Machine-learning estimates for real and hypothetical materials.

Within ML-r²SCAN, tetragonal LaScO3 (No. 140) is found to have an electron effective mass m* of 1.15 m_0.
hexagonal NH4Ni(HCO2)3 (No. 173) was studied in ML-r2SCAN+rVV10, where its electron effective mass m* equals 11.3 m_0.
Within ML-r²SCAN, C23H29O4P (P1) is found to have an electron effective mass m* of 9.6 m_0.
AgCd2InSe4 (I-42m) was studied in ML-HSE06 + spin-orbit coupling, where its electron effective mass m* equals 0.100 m_0.
Within ML-r²SCAN, monoclinic K3H2LiTeO6 (No. 9) is found to have an electron effective mass m* of 0.59 m_0.
Within ML-r2SCAN+rVV10, monoclinic ZnAl2Te4 (No. 11) is found to have an electron effective mass m* of 0.39 m_0.
Within ML-r²SCAN, tetragonal Zn5OS4 (No. 119) is found to have an electron effective mass m* of 0.216 m_0.
orthorhombic NaLiAl2Te4 (No. 36) was studied in ML-r²SCAN, where its electron effective mass m* equals 0.40 m_0.
La2SmSnSI9 (P23) was studied in ML-r2SCAN+rVV10, where its electron effective mass m* equals 7.7 m_0.
Within ML-r2SCAN+rVV10, Hg3SiSe2F6 (P-3m1) is found to have an electron effective mass m* of 0.62 m_0.
Within ML-r²SCAN, rhombohedral PbMg4(SeO3)4Br2 (No. 167) is found to have an electron effective mass m* of 1.87 m_0.
Within ML-r²SCAN, tetragonal SrPbMo2O8 (No. 119) is found to have an electron effective mass m* of 1.44 m_0.